Rough figures, taken from calculations and perturbed at random

Calculations on a complex of a vacant oxygen site and a H_i interstitial in monoclinic HfO2 [P21/c] with approximate HSE06 (remark: the atom fills the vacancy) yield a ε(+3/+1) referenced to the valence band edge of 1.7 eV.

With approximate HSE06, we obtain for a V_Zr vacancy in monoclinic ZrO2 (remark: the host may rearrange around v_Zr(-1); v_Zr can rearrange into a lower defect) a -1/-4 level relative to the VBM of 1.71 eV.